Tutton salt K₂Cu(SO₄)₂·6H₂O
functional: ML-hybrid DFT (HSE06)
estimated E_g: 4.62 eV

ErRbO2F2 (P21/c)
functional: ML-hybrid DFT (HSE06)
remark: 4f levels left out
estimated E_g: 5.65 eV

GdHfF7 (P21)
functional: ML-hybrid DFT (HSE06)
estimated E_g: 9.17 eV

cubic Mn1 Si53 (F4̄3m, cubic)
functional: ML-hybrid DFT (HSE06)
estimated E_g: 0.63 eV